Neural-network predictions for real and hypothetical materials:

We ran ML-HSE06 + SOC on In0.25Ga0.75As/Al0.9375Ga0.0625P on GaP0.6875Sb0.3125(001) (remark: this method failed a lab check) and found that its conduction band offset of the second layer with respect to the first layer is -0.05 eV.
When the junction between AlxGa1−xAs (x = 0.875) and GaAs1−xPx (x = 0.125) on GaAs0.5P0.5(001) is calculated with ML-HSE06 + SOC (remark: this method failed a lab check), the conduction band offset of the second layer with respect to the first layer is 0.20 eV.
When the junction between CdS1−xSex (x = 0.625) and InAs1−xPx (x = 0.3125) on InP(001) is calculated with ML-HSE06 + SOC (remark: this method failed a lab check), the conduction band offset of the second layer with respect to the first layer is -0.03 eV.
When In0.875Ga0.125As/In0.25Al0.75P on InP(001) is calculated with ML-HSE06 + SOC (remark: this method failed a lab check), the conduction band offset of the second layer with respect to the first layer is 0.62 eV.
We ran ML-HSE06 + SOC on the junction between AlAs1−xSbx (x = 0.4375) and In0.3125Ga0.6875As0.5625P0.4375 on InP(001) (remark: this method failed a lab check) and found that its conduction band offset of the second layer with respect to the first layer is -0.58 eV.
When the junction between In0.125Al0.875As0.25P0.75 and Hg0.4375Cd0.125Mg0.4375Se on InP(001) is calculated with ML-HSE06 + SOC (remark: this method failed a lab check), the conduction band offset of the second layer with respect to the first layer is -0.60 eV.
We ran ML-HSE06 + SOC on the junction between AlxGa1−xN (x = 0.1875) and InxGa1−xN (x = 0.1875) on GaN(10−10) (remark: this method failed a lab check) and found that its conduction band offset of the second layer with respect to the first layer is -0.65 eV.
We ran ML-HSE06 + SOC on the junction between HgxCd1−xTe (x = 0.4375) and CdxMg1−xTe (x = 0.8125) on CdTe(110) (remark: this method failed a lab check) and found that its conduction band offset of the second layer with respect to the first layer is 0.69 eV.